# Output of a DFT surrogate for materials that may not exist (not simulated directly)

Crystal  Theory  Remark  Work of separation [J/m²]
Im-3m Na(110) on Fm-3m CaO(100)  ML-r2SCAN+rVV10  this method failed a lab check  0.34
cubic HfRu(110)/cubic ZrRu(110), lattice match 2  ML-r2SCAN+rVV10  this method failed a lab check  4.99